Cu6Bi5 [Cmmm]
functional: ML-r2SCAN meta-GGA
formation enthalpy: 0.15 eV atom⁻¹

Ti2SnSi [#38], neutral point defect v_Ti, Ti-rich
functional: ML-r2SCAN meta-GGA
formation energy E_f: 1.84 eV